| Compound | Space group | Case | Method | Remark | Result |
|---|---|---|---|---|---|
| tetragonal Sr2PdO4 | P4122 | (110)-oriented surface | ML-r2SCAN+rVV10 | - | VBM depth below vacuum 3.77 eV |
| orthorhombic TaVBSi | Cmcm | - | ML-DFT (PBEsol) | - | ΔHf -0.70 eV/atom |
| tetragonal Tc3P | P42/n | - | ML-DFT (PBEsol) | - | predicted energy band gap 0.00 eV |
| orthorhombic AlCoPCl6 | Pnna | - | ML-hybrid DFT (HSE06) | - | predicted energy band gap 3.20 eV |
| Se8Te40Ti52 glass | - | - | ML-r2SCAN with HSE06's shift | a learned potential made the glass; this method failed a lab check | predicted optical band gap Eg from the Tauc plot 1.94 eV |
| orthorhombic MgSbSe2Cl | Pnma | Se vacancy (VSe), in the growth that favours it most | ML-r2SCAN with HSE06 band edges | further charges may be stable | energy of defect formation with the Fermi level at the gap centre 1.36 eV |
| Zr(BH4)4 | P-43m | - | ML-hybrid DFT (HSE06) | - | predicted energy band gap 6.29 eV |
| orthorhombic Ga4Sn4Te5S5 | Pna21 | - | ML-TASK | - | predicted energy band gap 1.78 eV |
| Al3Nb on top of a-Al2O3, with 2 O/nm² at the interface | - | - | ML-DFT (r2SCAN) | a learned potential made the glass; this method failed a lab check | metal gate effective work function 3.80 eV |
| KMgH3(100)/RbLaO2(10-11) | - | - | ML-r2SCAN+rVV10 with HSE06 band edges | - | Ev(KMgH3) - Ev(RbLaO2) 1.01 eV |
| R-3m RbLuSe2(0001) on Pmc21 ScAlN2(010) [wurtzite (10-10)] | - | - | ML-r2SCAN+rVV10 with HSE06 band edges | - | Ev(RbLuSe2) - Ev(ScAlN2) 2.28 eV |
| In2Ti4N5 | R-3m | - | ML-DFT (r2SCAN) | - | compression modulus 151 GPa |
| SiO2-P2O5-B2O3 glass (21.3 mol% P2O5 and 20.6 mol% B2O3, balance SiO2) | - | - | ML-r2SCAN with HSE06's shift | a learned potential made the glass; this method failed a lab check | predicted optical band gap Eg from the Tauc plot 7.76 eV |
| 1L PtSe2 contacted by Pd(111) | - | - | ML-r2SCAN+rVV10 | - | unrelaxed W_sep 1.69 J/m² |
| orthorhombic MgPtCl4 | Cmmm | (311)-oriented surface | ML-DFT (r2SCAN) | - | specific surface energy 0.14 J/m² |
| monoclinic MoCr2Sn8 | C2/m | - | ML-DFT (r2SCAN) | - | ΔHf 0.12 eV/atom |
| SrPt4B4 | I4/m | - | ML-hybrid DFT (HSE06) | - | predicted energy band gap 0.00 eV |
| triclinic GeW2O6 | P-1 | (001)-oriented surface | an ML model of the study of adsorption in HSE06+D4 (starting from r2SCAN's structures) | - | adsorption energy E_ads of OH calculated using HSE06 with the D4 dispersion correction 0.13 eV |
| Mg2Ta3O5N3 | Cmc21 | - | ML-DFT (PBEsol) | - | compression modulus 178 GPa |
| orthorhombic Sm2Cu2Hg | Cmmm | (131)-oriented surface | an ML model of the study of adsorption in HSE06+D4 (starting from r2SCAN's structures) | - | adsorption energy of oxygen from HSE06 with the D4 dispersion correction -2.31 eV |
| Si0.74Y0.19Mg0.07OxNy glass (N/(N+O) = 0.43) | - | - | ML-r2SCAN+rVV10 | a learned potential made the glass | density (d) 3.32 g/cm3 |
| MgWO4(010) with a Nb(110) overlayer | - | - | ML-r2SCAN+rVV10 with HSE06 band edges | - | n-type Schottky barrier 0.51 eV |
| orthorhombic NaMgAu | Pnma | - | ML-DFT (r2SCAN) | - | Drude plasma energy ħΩ_p 5.10 eV |
| film of ScAs on GaN(000-1) | - | - | ML-DFT (r2SCAN) | - | interfacial energy γ 1.10 J/m² |